Machine-learning estimates, not calculations

Formula  Functional  Remark  Result
orthorhombic PdGe(011)/hcp Er(10-10) interface  ML-estimated r2SCAN+rVV10  -  work of separation per unit area 3.7 J/m²
tetragonal ZnSnP2(101)/tetragonal ZnCN2(110) interface  ML-estimated r2SCAN+rVV10  -  work of separation per unit area 0.8 J/m²
tetragonal CuInSe2(101)/monoclinic Ag2SiS3(10-1) interface  ML-estimated r2SCAN+rVV10  -  work of separation per unit area 0.4 J/m²
hexagonal Dy(10-11)/trigonal SrZn2As2(0001) interface  ML-estimated r2SCAN+rVV10  this method failed a lab check: work of separation  work of separation per unit area 2.1 J/m²
InSe(0001) (P-6m2)/hexagonal InN(0001)B interface  ML-estimated r2SCAN+rVV10  -  work of separation per unit area 0.4 J/m²
Pd(001)–orthorhombic perovskite-structured LaInO3(001) interface  ML-estimated r2SCAN+rVV10  this method failed a lab check: a work of adhesion's change between two substrates  interface separation energy 1.7 J/m²
bcc Na(110)/4H SiC(10-10) interface  ML-estimated r2SCAN+rVV10  this method failed a lab check: work of separation  work of separation per unit area 1.7 J/m²
orthorhombic NiSi(001)/cubic RbBr(100) interface  ML-estimated r2SCAN+rVV10  this method failed a lab check: work of separation  work of separation per unit area 0.4 J/m²